Approximate values: calculated results with some random noise added.

For the conduction offset (film less substrate) for tetragonal ZnGeP$_{2}$(100) deposited on orthorhombic CdP$_{2}$(100), the approximate r2SCAN+rVV10 with HSE06 band edges value is about 0.15 eV.
For a system consisting of an interfacial N_Ge or N_Si defect in the Si$_{0.5}$Ge$_{0.5}$/Si(001) heterostructure (2D concentration of 1.69×10¹⁴ atoms per cm²) (remark: another sort of site lies lower; the alloy is an ordered stand-in), the approximate HSE06 segregation energy (from the interior of Si) is -0.13 eV.
With approximate HSE06, the metastable transition level below conduction band (-2/-3) for the $\mathrm{Mg_{Hf}}$–$\mathrm{Sc_{Hf}}$ center in ferroelectric orthorhombic hafnium oxide is 4.8 eV.
For cubic SrTiO$_{3}$(110) deposited on cubic GaP(110), the approximate r2SCAN+rVV10 with HSE06 band edges valence offset (film less substrate) is -3.0 eV.
Here the segregation energy at the deepest site for nitrogen in aluminum at 700 K is given by approximate r2SCAN as about -0.35 eV.
In the case of a bilayer with PbO on top of YOBr (remark: this method failed a lab check: barrier for holes), the hole barrier from the lower sheet into the upper from approximate r2SCAN+rVV10 with HSE06 band edges is about -3.1 eV.
For the electron barrier from the first layer into the second of the Al$_{0.1875}$Ga$_{0.8125}$As$_{0.6875}$Sb$_{0.3125}$/In$_{0.4375}$Ga$_{0.5625}$As$_{0.5}$Sb$_{0.5}$ heterojunction, pseudomorphic on InP(001), approximate HSE06 + spin-orbit coupling yields about -0.3 eV.
For the segregation energy per defect of a Ru (11$\bar{2}$2) GB whose interstitial sites 1 and 3 are occupied by C and O solutes respectively, approximate r2SCAN (Ansatz, on a learned potential's structure, grain ang: 15, mesh ang: 32, relaxed ang: 10) yields about -0.34 eV.
Based on approximate r2SCAN (Ansatz, on VASP's structure), the shift of the electron barrier for the P impurity occupying Si site 13 in the amorphous Ti$_{0.50}$Si$_{0.50}$ contact film on Si (sample 8, neighbouring atoms: 6 Ti and 1 Si) is estimated at 0.0 eV.
Q: What is the approximate r2SCAN binding energy (positive if they attract) (C_Si(0) + N_i(-1) → C_Si–N_i(-1)) for the $\mathrm{C_{Si}}$–$\mathrm{N_{i}}$ center in diamond cubic silicon? A: 0.9 eV.
Modelling manganese in titanium at 400 K with approximate r2SCAN, one finds that the free energy of segregation to grain boundaries is -0.17 eV.
Q: What is the approximate HSE06 transition level below conduction band (+2/+1) for Ca on Al's site next to Ge on Al's site in α-Al2O3 (R-3c)? A: about 7.91 eV.
The approximate HSE06 number for the transition level below conduction band (+1/0) of B on Ga's site next to Ca on Ga's site in wurtzite GaN (P63mc) is about 3.27 eV.
